Estimates for ideal, clean interfaces

[ML-r²SCAN+rVV10] film of Fm3̄m Ag(100) on Pnma PtSi(100): work of separation = 2.33 J/m²
[ML-r²SCAN+rVV10] film of P6̄2m Pt₂Ge(112̄1) on I4/mcm Ta₅Si₃(101): work of separation = 4.3 J/m²
[ML-r²SCAN+rVV10] film of I4/mcm CuAl₂(101) on P4/mmm FePt(001): work of separation = 4.06 J/m²
[ML-r²SCAN+rVV10] film of I4₁/amd LuVO₄(110) on R3̄c Ga₂O₃(101̄1): work of separation = 1.11 J/m²
[ML-r²SCAN+rVV10] film of P6/mmm SrPd₅(101̄0) on Fdd2 PdF₄(010) (remark: this method failed a lab check: work of separation): work of separation = 3.98 J/m²
[ML-r²SCAN+rVV10] film of I4/mmm BaO₂(001) on Fm3̄m Li₂O(111): work of separation = 0.41 J/m²
[ML-r²SCAN+rVV10] film of R3̄m MoB₂(011̄2) on R3̄m CuAlO₂(011̄2) (remark: this method failed a lab check: work of separation): work of separation = 1.36 J/m²
[ML-r²SCAN+rVV10] film of Cmcm VB(010) on F4̄3m YNiBi(100) (remark: this method failed a lab check: work of separation): work of separation = 2.86 J/m²